Task: estimate the ML-HSE06+SOC result for the interface of In₀.₁₂₅Al₀.₇₅Ga₀.₁₂₅As with In₀.₁₂₅Al₀.₃₇₅Ga₀.₅As, strained to In₀.₁₈₇₅Al₀.₈₁₂₅P (001) (remark: this method failed a lab check).
Answer: valence band offset E_v(In₀.₁₂₅Al₀.₇₅Ga₀.₁₂₅As) − E_v(In₀.₁₂₅Al₀.₃₇₅Ga₀.₅As) -0.23 eV

Task: estimate the ML-r2SCAN+rVV10 result for monolayer phosphorene on Al(111).
Answer: ideal work of separation (unrelaxed) 0.70 J m⁻²

Task: estimate the ML-r2SCAN meta-GGA result for amorphous Sn52Al33P15 oxide (remark: a learned potential made the glass).
Answer: zero-frequency dielectric constant 10.8

Task: estimate the ML-r2SCAN+rVV10 result for a-LaMgON (25.4 at.% La, 20 at.% Mg, 47.5 at.% O and 7.1 at.% N) (remark: a learned potential made the glass).
Answer: mass density (ρ) 5.26 g/cm³

Task: estimate the ML-r2SCAN meta-GGA result for monoclinic Rb₂PbCdS₄ (C2, No. 5).
Answer: estimated bandgap 1.81 eV

Task: estimate the ML-r2SCAN+U result for rhombohedral Zn₃WO₆ (R3̄, No. 148).
Answer: low-frequency dielectric constant 33.4

Q: What does ML-r2SCAN+rVV10 with HSE06 band edges give for Fm-3m NaBr(110) on F-43m KZnAs(110)?
A: The valence band offset E_v(NaBr) − E_v(KZnAs) is -3.65 eV.

Q: What does ML-r2SCAN+rVV10 give for a-SiB₂.₃₇₅C₆.₅N₂.₆₂₅ (3.262 g/cc) (remark: a learned potential made the glass)?
A: The energy of formation from the elements is 0.10 eV per atom.

Task: estimate the ML-r2SCAN with hybrid band edges result for the amorphous Y₀.₆Zr₀.₄O₁.₇/GaSb heterojunction (remark: a learned potential made the glass; this method failed a lab check).
Answer: conduction band offset E_c(Y₀.₆Zr₀.₄O₁.₇) − E_c(GaSb) 2.08 eV

Q: What does ML-HSE06+SOC give for In0.5625Al0.4375As/In0.5Ga0.5P on In0.875Al0.125As(001) (remark: this method failed a lab check)?
A: The valence band offset E_v(In₀.₅₆₂₅Al₀.₄₃₇₅As) − E_v(In₀.₅Ga₀.₅P) is -0.05 eV.

Task: estimate the ML-RPBE result for orthorhombic Pt₂CuHg₂(010) surface (Cmmm, No. 65).
Answer: RPBE adsorption energy of CH₃ 1.20 eV

Task: estimate the ML-r2SCAN+rVV10 result for a-Hf-Ti-Si-O (cation ratio Hf:Ti:Si = 71:20:9) (remark: a learned potential made the glass).
Answer: mass density (ρ) 7.81 g/cm³

Q: What does ML-r2SCAN+rVV10 give for the Ga (010)/SrF₂ (111) interface (remark: this method failed a lab check)?
A: The work of separation (WoS) is 0.32 J m⁻².

Q: What does ML-r2SCAN and r2SCAN+rVV10 give for Cd5TeSe4 (Imm2)?
A: The high-frequency dielectric constant is 6.82.

Task: estimate the ML-r2SCAN+rVV10 with HSE06 band edges result for a GaSb (110) [F4̄3m]/CuInO₂ (011̄2) [R3̄m] stack.
Answer: valence band offset E_v(GaSb) − E_v(CuInO₂) 1.33 eV

Task: estimate the ML-r2SCAN+rVV10 result for monoclinic TlCrS₂(111̄) surface (C2/c, No. 15) (from the bulk band edges).
Answer: IP 4.83 eV